# Estimates from a network trained on simulations for real and hypothetical materials (not calculations)

## SrZnS2 (space group Pnma), missing S atom (v_{S}), under the most favorable growth conditions for the defect
ML-r²SCAN with HSE06 band edges results
remark: further charges may be stable
formation energy (EF = Eg/2): 1.54 eV

## ZnNiSnO(PO4)2 (space group Pnma)
ML-r²SCAN+U results
me*: 0.47 m0

## Mg24As8N7 (space group Pm-3m)
ML-r2SCAN results
bulk modulus: 85 GPa

## GeS monolayer/Pb(110)
ML-r²SCAN+rVV10 with HSE06 band edges results
remark: this method failed a lab check
Schottky barrier to the conduction band: 0.84 eV

## SrSc2S4 (space group Pnma), F on S's site
ML-r²SCAN with HSE06 band edges results
remark: further charges may be stable
(0/+1) thermodynamic transition level above the valence band edge: 2.33 eV

## LaFe4Si2 (space group Pnnm), single Fe ↔ Si site swap, charge: 0
ML-r2SCAN results
energy required to interchange two atoms on nearby lattice sites: 1.41 eV

## amorphous Si0.39B0.37In0.17Ca0.07O0.66N0.66
ML-r2SCAN results
remark: a learned potential made the glass
static relative permittivity: 8.4

## I4/mcm Fe2B(001) on Pm-3m TbZn(110)
ML-r²SCAN+rVV10 results
remark: this method failed a lab check
ideal work of separation (W_sep): 3.66 J/m^2